# Values estimated by a neural network for possibly hypothetical materials (not simulated directly)

With ML-DFT (r2SCAN), we obtain for the (100) surface of PdAs2O7 (space group P-1) (from the bulk band edges) an E_vac − E_CBM of 7.30 eV.
Calculations on RaTmPuO6 (space group #149) with ML-r²SCAN shifted to the HSE06 gap yield a theoretical maximum power conversion efficiency of a 0.5 μm thick solar cell from direct absorption of 2.6 %.
With ML-DFT (r2SCAN), we obtain for ThSi4B18C (space group C2/m) an E_g (r2SCAN, no SOC) of 1.53 eV.
With ML-DFT (r2SCAN), we obtain for Sc6TiZn5 (space group #65) a ρ × λ (worst axis) of 29.3 ×10⁻¹⁶ Ω m².